Output of a DFT surrogate for possibly hypothetical materials (not calculations).

Formula, Space group, Functional, Energy change from FM to the most stable non-FM ordering [meV per magnetic atom]
Hf3Li4MnMoO12Sc, No. 2, ML-r2SCAN+U, -23
NiSe5, No. 65, ML-r2SCAN+rVV10, -12
Al2O6Ru, No. 136, ML-r2SCAN+U, -1
O4PV, No. 63, ML-DFT-r2SCAN, -15
CoCrLaSi2, No. 129, ML-DFT-r2SCAN, -147
IrPtTe4, No. 122, ML-r2SCAN+rVV10, 0
Fe3GaPt2Y3, No. 81, ML-DFT-r2SCAN, -3
CeHg2Rh, No. 63, ML-DFT-r2SCAN, -1
Al2CoAu2, P4mm, ML-DFT-r2SCAN, -7
CrSrIr2, Fm-3m, ML-DFT-r2SCAN, -23
FeNi2Ru, No. 8, ML-DFT-r2SCAN, 0
Fe9Hg3C2, P-3m1, ML-DFT-r2SCAN, 17
CrV(PS4)N, C2, ML-DFT-r2SCAN, -12
Gd2Ni2O5, Pnnm, ML-r2SCAN+U, -29
Gd8Mn4Si3SnTe24, No. 4, ML-r2SCAN+rVV10, -12
Ga9Rh2VZr, No. 139, ML-DFT-r2SCAN, -7